Estimates, from a fitted model

# ML-estimated thermal conductivity [W/m·K]; ML-estimated formation enthalpy [eV per atom]
SnLiMg [F-43m]: 28.7 -0.32
Nd4SiS8: 1.02 -2.07
Ni0.216Ir0.58Rh0.144Se2: 2.46 -0.41
Sr6Si5C2: 1.82 -0.37
Sc2S5: 3.20 -1.62
HfGa1.98Al0.02: 17.0 -0.49
Gd2FeAg2S5: 0.85 -1.29
K8ZrO6: 1.73 -1.94
V1.1Se0.47Te1.53: 2.76 -0.51
CuGeF6: 3.21 -2.39
TlPS2 [P-1]: 1.14 -0.33
Zn3P0.25As1.75: 2.46 -0.28
Sn3Ga2O8: 3.67 -1.92
MgGe: 14.8 -0.21
CoMoAs [F-43m]: 4.58 -0.26
ErRbSO: 2.59 -2.65